Surrogate-model predictions

I4/mcm W5Si3(110) on I-42d CdSnP2(110) | estimated r2SCAN+rVV10 (remark: this method failed a lab check: work of separation) | interfacial work of separation: 2.76 J/m^2
K(110)–CoSi2(111) (fluorite type) interface | estimated r2SCAN+rVV10 (remark: this method has passed no lab check, and failed one on pairs that react) | interfacial work of separation: 1.28 J/m^2
P4/nmm ZrS(001) on P63mc AlN(11-20) | estimated r2SCAN+rVV10 (remark: this method failed a lab check: work of separation) | interfacial work of separation: 0.59 J/m^2
Ce(111)–Ta2C(01−12) (anti-CdI2 type) interface | estimated r2SCAN+rVV10 (remark: this method has passed no lab check, and failed one on pairs that react) | interfacial work of separation: 3.33 J/m^2